Estimated by a model fitted to DFT

crystal, space group, case, theory, remark, result
BN, F-43m, "Co migration by the interstitial mechanism, zinc-blende, charge 0", estimated r2SCAN, -, migration barrier 0.88 eV
CdTe, -, "P interstitial migration, q = +1", estimated r2SCAN, -, migration barrier 0.59 eV
ZnSe, -, V_Zn-Al_Zn pair, ML-HSE06, -, Eb (isolated defects minus complex) for EF at midgap 0.86 eV
Y₂O₃, Ia3̄, "Mn interstitial migration, bixbyite, q = +1", ML-HSE06, -, migration barrier 0.97 eV
zincblende Si₀.₅Ge₀.₅, -, "S_Si-B_Ge pair, an ordered alloy", ML-predicted HSE06, -, Eb (isolated defects minus complex) for B_Ge⁻¹ + S_Si⁰ -> (B_Ge–S_Si)⁻¹ 0.19 eV
zinc-blende InP, F-43m, W on In's site next to Zn on In's site, surrogate HSE06, shallow levels aren't counted, E(+1/+2) - E_VBM 0.64 eV
C, Fd3̄m, "C-vacancy-assisted migration of C-site Si, diamond-cubic, q = +1", ML-HSE06, -, migration barrier 7.88 eV
monoclinic HfO₂, -, Si_Hf-Sc_Hf pair, ML-estimated HSE06, shallow levels aren't counted, E(-2/-1) - E_VBM 4.89 eV
cubic BAs, -, Kᵢ-S_As pair, surrogate HSE06, shallow levels aren't counted, E(0/+2) - E_VBM 1.07 eV
GaP, -, Naᵢ-I_P pair, ML-HSE06, -, Eb (isolated defects minus complex) for I_P⁰ + Naᵢ⁺¹ -> (I_P–Naᵢ)⁺¹ 0.15 eV
BeO, P63mc, "Fe migration by the interstitial mechanism, wurtzite, charge +3", estimated HSE06, -, migration barrier 1.84 eV
TiSi2, Fddd, "Be migration by the vacancy mechanism, C54, on Ti's site, paired with a vacancy of Ti", surrogate r2SCAN, -, migration barrier 3.22 eV
Si, -, Oᵢ-H_Si pair, ML-predicted HSE06, -, Eb (isolated defects minus complex) for H_Si⁻¹ + Oᵢ⁰ -> (H_Si–Oᵢ)⁻¹ 0.95 eV
α-Al₂O₃, R3̄c, Naᵢ-Si_Al pair, surrogate HSE06, -, Eb (isolated defects minus complex) for Si_Al⁻³ + Naᵢ⁻¹ -> (Si_Al–Naᵢ)⁻⁴ 1.61 eV
m-ZrO₂, -, C_Zr-B_Zr pair, ML-predicted HSE06, shallow levels aren't counted, E_CBM - E(-5/-3) 0.21 eV
Ge, -, Oᵢ-Liᵢ pair, ML-predicted HSE06, -, Eb (isolated defects minus complex) for Liᵢ⁺¹ + Oᵢ⁰ -> (Liᵢ–Oᵢ)⁺¹ 0.38 eV
HfSiO4, I41/amd, In on Si's site next to interstitial Be, ML-estimated HSE06, -, Eb (isolated defects minus complex) for In_Si⁻¹ + Beᵢ⁺² -> (In_Si–Beᵢ)⁺¹ 1.26 eV
rutile SnO2, P42/mnm, Re on Sn's site next to a vacancy of O, ML-predicted HSE06, -, Eb (isolated defects minus complex) for Re_Sn⁺³ + V_O⁺² -> (Re_Sn–V_O)⁺⁵ -2.01 eV
wurtzite AlN, P63mc, vacancy of N next to interstitial Ni, ML-predicted HSE06, -, Eb (isolated defects minus complex) for EF at the VBM -2.02 eV
bixbyite In2O3, Ia-3, Mg on In's site next to Re on In's site, ML-estimated HSE06, -, Eb (isolated defects minus complex) for Mg_In⁻¹ + Re_In⁺⁴ -> (Mg_In–Re_In)⁺³ 1.58 eV
ZnO, -, Liᵢ-Se_O pair, ML-HSE06, -, Eb (isolated defects minus complex) for Se_O⁰ + Liᵢ⁺¹ -> (Se_O–Liᵢ)⁺¹ 0.16 eV
SiC, F4̄3m, "Zr interstitial migration, 3C, q = 0", ML-r2SCAN, -, migration barrier 1.71 eV
ordered Hf₀.₅Zr₀.₅O₂, Pc, "Ti_Zr-Ge_Zr pair, an ordered alloy", ML-predicted HSE06, -, Eb (isolated defects minus complex) for Ge_Zr⁺¹ + Ti_Zr⁰ -> (Ge_Zr–Ti_Zr)⁺¹ 0.23 eV
ordered In₀.₅Ga₀.₅As, P4̄m2, "F interstitial migration, ordered zinc-blende, q = +1", estimated HSE06, -, migration barrier 1.36 eV
GaN, -, Fᵢ-Zr_Ga pair, ML-estimated HSE06, -, Eb (isolated defects minus complex) for Zr_Ga⁺¹ + Fᵢ⁰ -> (Zr_Ga–Fᵢ)⁺¹ 0.6 eV
sinoite (Si₂N₂O), -, Se_N-C_N pair, ML-predicted HSE06, -, Eb (isolated defects minus complex) for C_N⁰ + Se_N⁺¹ -> (C_N–Se_N)⁺¹ 0.17 eV
β-Ga₂O₃, -, Si_Ga-Fe_Ga pair, ML-HSE06, -, Eb (isolated defects minus complex) for Fe_Ga⁻¹ + Si_Ga⁺¹ -> (Fe_Ga–Si_Ga)⁰ 0.47 eV
MgO, -, "Mg-vacancy-assisted migration of Mg-site Sb, q = -1", ML-predicted r2SCAN, -, migration barrier 2.59 eV
GaAs, -, Naᵢ-O_As pair, ML-predicted HSE06, -, Eb (isolated defects minus complex) for O_As⁻¹ + Naᵢ⁺¹ -> (O_As–Naᵢ)⁰ 0.86 eV
ZnGaInO₄, P2/m, "Sn_In-As_Zn pair, an ordered alloy", estimated HSE06, -, Eb (isolated defects minus complex) for neutral pair from neutral constituents -0.3 eV
2H-MoS2, P63/mmc, Ca on Mo's site next to I on S's site, ML-estimated HSE06, -, Eb (isolated defects minus complex) for neutral pair from neutral constituents 2.04 eV
Ag, -, F interstitial migration, surrogate r2SCAN, -, migration barrier 0.43 eV